Surrogate-model predictions

HoS (100)/Pd20Te7 (01-12) stack / estimated r²SCAN+rVV10 / work of separation 1.9 J m-2
GeAsSe (001)/KAlF4 (001) stack / estimated r²SCAN+rVV10 / work of separation 0.1 J m-2